Estimated by a model fitted to DFT

ML-predicted r2SCAN+rVV10 run on Nb3B4(001) (Immm)/MoSi2(001) (I4/mmm) finished: work of separation = 4.81 J m-2
ML-predicted r2SCAN+rVV10 run on TiSi2(001) (Fddd)/Y2SiO5(11-1) (C2/c) (remark: this method failed a lab check: work of separation) finished: work of separation = 1.28 J m-2
ML-predicted r2SCAN+rVV10 run on Co2FeAl(100) (Fm-3m)/BaH2(100) (Pnma) (remark: this method failed a lab check: work of separation) finished: work of separation = 1.79 J m-2
ML-predicted r2SCAN+rVV10 run on ThP(100) (Fm-3m)/Cu2O(110) (Pn-3m) (remark: this method failed a lab check: work of separation) finished: work of separation = 2.13 J m-2
ML-predicted r2SCAN+rVV10 run on Mo(111) (Im-3m)/NbN(10-11) (P-6m2) finished: work of separation = 4.72 J m-2
ML-predicted r2SCAN+rVV10 run on MoB2(10-14) (R-3m)/Ta2GaC(0001) (P63/mmc) finished: work of separation = 5.14 J m-2
ML-predicted r2SCAN+rVV10 run on Pm-3m MgPd(110) on Fdd2 Ba3P4(100) (remark: this method failed a lab check: work of separation) finished: work of separation = 1.42 J m-2
ML-predicted r2SCAN+rVV10 run on Fm-3m Ni(100) on F-43m InP(110) (remark: this method failed a lab check: work of separation) finished: work of separation = 2.95 J m-2
ML-predicted r2SCAN+rVV10 run on P63/m Nb3Se4(10-10) on Pm-3m KZnF3(110) (remark: this method failed a lab check: work of separation) finished: work of separation = 0.95 J m-2
ML-predicted r2SCAN+rVV10 run on P(010) (Cmce)/Cu2GeSe3(010) (Cc) finished: work of separation = 0.24 J m-2
ML-predicted r2SCAN+rVV10 run on 6H SiC(10-10)/Cu2MgSiS4(010) (Pmn21) finished: work of separation = 1.53 J m-2
ML-predicted r2SCAN+rVV10 run on NaCl(100) (Fm-3m)/LaCuOSe(102) (P4/nmm) finished: work of separation = 0.64 J m-2